amorphous O64Y24Si12 oxide by ML-r²SCAN+rVV10 (remark: a learned potential made the glass) → mass density 4.1 g/cm3
amorphous Si63B37 oxynitride with 28% N by ML-r²SCAN+rVV10 (remark: a learned potential made the glass) → mass density 2.2 g/cm3